{"compound": "NaSbCr4Se8", "space_group": "F-43m", "method": "ML-DFT (r2SCAN)", "remark": "without LO-TO splitting", "highest-frequency Γ mode without LO–TO splitting [1/cm]": 268}
{"compound": "orthorhombic BeIn3AsSe4", "space_group": "C2221, No. 20", "method": "ML-r2SCAN+rVV10", "remark": "without LO-TO splitting", "highest-frequency Γ mode without LO–TO splitting [1/cm]": 569}